ML-DFT (r2SCAN) gives the (10-1) facet of triclinic Fe3Cu11AsS15 [P1] a work function of 5.8 eV.

ML-hybrid DFT (HSE06) predicts that the (100) surface of Sc2GeO5 [Amm2] (from the bulk band edges) has an ionisation energy of 7.3 eV.

ML-r2SCAN+rVV10 with HSE06 band edges gives a CuZn(110)/YAlO3(010) stack an n-type Schottky barrier height of 3.8 eV.

ML-hybrid DFT (HSE06) predicts that amorphous Y48As46Sc6 oxide (remark: a learned potential made the glass) has a predicted electronic band gap taking tail states into account of 4.9 eV.

ML-hybrid DFT (HSE06) predicts that amorphous Si0.69La0.25Sr0.06O1.507N0.205 (remark: a learned potential made the glass) has a predicted electronic band gap taking tail states into account of 4.9 eV.

ML-DFT (r2SCAN) gives the ScNiGa2/GaP(001) contact an interface energy per unit area of 0.5 J/m2.

ML-r2SCAN+rVV10 with HSE06 band edges predicts that a tetragonal Pb2ZrTiO6(110) [perovskite (100)]/α-NdB3O6(10-1) stack (remark: 4f levels left out) has a valence band offset (Pb2ZrTiO6 relative to NdB3O6) of 1.2 eV.

ML-hybrid DFT (HSE06) predicts that tetragonal RbSrPaSe4 [I4mm] has a predicted energy band gap of 2.0 eV.

ML-r2SCAN+rVV10 gives P-4m2 Ga2AsP(112) [zincblende (110)] on Fm-3m TbTe(100) (remark: this method failed a lab check) a work of separation of 1.0 J/m2.

ML-r2SCAN+rVV10 gives ML h-BN supported on IrTe2 an unrelaxed W_sep of 0.2 J/m2.

ML-DFT (r2SCAN) predicts that tetragonal Dy2Pd2Ag [P4/mbm] has an intrinsic resistivity at 300 K of 30 μΩ cm.

ML-r2SCAN+rVV10 with HSE06 band edges gives monoclinic ZnAs2(100) contacted by cubic YbHg(111) (remark: this method failed a lab check) an n-type Schottky barrier height of 0.4 eV.

ML-hybrid DFT (HSE06) gives the (10-2) facet of monoclinic Ag4MnTe2S6 [P2_1/c] (from the bulk band edges) an ionisation energy of 5.7 eV.

ML-DFT (r2SCAN) predicts that the (10-11) facet of rhombohedral Be4SiC3 [R-3m] has an ionisation energy of 3.8 eV.

ML-DFT (r2SCAN) predicts that an isolated Ag solute atom in hexagonal Sb [P6/mmm] has an E_sol relative to the pure solute element of 0.6 eV.

ML-HSE06 + SOC gives AlP/Al0.5Ga0.5P, coherently strained to (110)-oriented GaAs0.25P0.75 (remark: this method failed a lab check) a valence band offset (AlP relative to Al0.5Ga0.5P) of -0.3 eV.